A fitted model's guesses for possibly hypothetical materials (not simulated directly).

Formula, Functional, Remark, Work of adhesion [J m⁻²]
bilayer HgCdAsCl, ML-r2SCAN+rVV10, this method failed a lab check, 0.37
bilayer Bi3Se4, ML-r2SCAN+rVV10, this method failed a lab check, 0.31